Throughout this document, values are a machine-learned model's estimates of what the named functional would produce, not calculations or measurements. Some random noise has been added.

Using ML-HSE06, we find that the defect binding energy (pair and separate parts all uncharged, positive means bound) for the nearest-neighbour pair of a single Al interstitial and Ti on a host lattice site in Si (Fd-3m) is 1.7 eV.
ML-HSE06 incremental binding energy (separate cluster and interstitial minus the combined complex, all neutral) for Si containing one B atom in an interstitial position attached to a vacancy with two In on neighbouring lattice sites: 4.64 eV.
ML-HSE06 puts the interstitial trapping energy (energy before capture minus energy after, neutral charge states throughout) for the Ag interstitial held at a vacancy with two P on neighbouring lattice sites in Si at 4.1 eV.
For the nearest-neighbour pair of interstitial H and the Na_Si substitutional defect in SiGe (F-43m) (remark: all defects neutral), the pair binding energy at the ML-HSE06 level of theory is about 2.1 eV.
If you need the binding energy (drop in energy from two distant neutral defects to one neutral pair) for Ga on the Si sublattice in the first coordination shell of a substitutional Sr atom in silicon, ML-HSE06 gives about 0.6 eV.
The entry for the vacancy-centred As4V cluster in silicon after capturing an interstitial Sc atom records the ML-HSE06 incremental binding energy (separate cluster and interstitial minus the combined complex, all neutral) as 2.4 eV.
Q: What is the ML-HSE06 pair dissociation energy (energy needed to split the neutral pair into isolated neutral defects) for Si with a single Na interstitial sitting right next to interstitial C? A: 1.05 eV.
Property: pair binding strength (energy by which the neutral pair lies below its separate neutral constituents); system: the nearest-neighbour configuration of the Fe-on-Si substitution and a single Zn atom replacing Si in SiGe, ordered as zinc blende (the real alloy is random); ML-HSE06 value: about 0.79 eV.
For the defect binding energy (pair and separate parts all uncharged, positive means bound) for a complex of vanadium on the Ge sublattice and an interstitial vanadium atom at nearest-neighbour separation in Ge (Fd-3m), the ML-HSE06 value is 2.5 eV.
For the capture energy (drop in energy on adding one neutral interstitial to the neutral cluster) for the Ru_i defect bound to a vacancy whose nearest neighbours include two Ga in silicon, the ML-HSE06 value is 2.8 eV.
For a system consisting of the 1NN complex of a single B interstitial with substitutional Nb on the Ge site in SiGe (remark: all defects neutral), the ML-HSE06 defect-defect binding energy is 1.90 eV.
The neutral complex binding energy that ML-HSE06 assigns to the nearest-neighbour pair of La at a site normally held by Si and Be on the Si sublattice in Si is 1.98 eV.
ML-HSE06 puts the binding energy (cost of moving the two defects far apart, all species neutral) for SiGe, ordered as zinc blende (the real alloy is random) containing the vanadium interstitial and Be on the Si sublattice as nearest neighbours at about 2.4 eV.
Note that the ML-HSE06 pair binding energy (neutral charge states, negative if unbound) for a single Se atom replacing Ge next to a single Se atom replacing Si in SiGe is 1.86 eV.
